Estimates from a network trained on simulations for materials that may not exist (not calculations)

Task: estimate the ML-r²SCAN+rVV10 result for SrCa2Pb3S6 [P1].
Answer: predicted band gap 2.1 eV